# Surrogate-model predictions (not calculations)

Within ML-r2SCAN+rVV10 with HSE06 band edges, the CaO(100) (Fm3̄m)/CsS(101) (Immm) heterojunction, coincidence cell 2 is found to have a valence offset (film less substrate) of -0.67 eV.